ML estimates for possibly hypothetical materials.

Na6UTe12Pt4O3 (P4) was studied in ML-r2SCAN meta-GGA, where its shear modulus equals 15.2 GPa.

Within ML-r2SCAN meta-GGA, TiCo5P2 (Immm) is found to have a shear modulus of 114 GPa.

Sr$_4$Nb$_2$O$_9$ (P$\bar{3}$c1) was studied in ML-r²SCAN+rVV10, where its shear modulus equals 38.7 GPa.

Within ML-r²SCAN+rVV10, Y2Nb7Ag7Te32PbAu14 (C2/m) is found to have a shear modulus of 15.1 GPa.